# Approximate values from a learned model for known or invented materials (not simulated directly)

ML-DFT (r2SCAN) run on amorphous silicon scandium magnesium strontium oxide (Sc/(Si+Sc+Mg+Sr) = 0.12, Mg/(Si+Sc+Mg+Sr) = 0.09, Sr/(Si+Sc+Mg+Sr) = 0.07) (remark: a learned potential made the glass) finished: formation energy = -3.0 eV/atom
ML-DFT (r2SCAN) run on Au host with Cu solute at T = 900 K finished: free energy of segregation to grain boundaries = -0.2 eV
ML-DFT (r2SCAN) run on Al host with La solute at T = 500 K finished: free energy of segregation to grain boundaries = -1.8 eV
ML-DFT (r2SCAN) run on Cu2F6LiNa in Imma finished: predicted band gap = 1.2 eV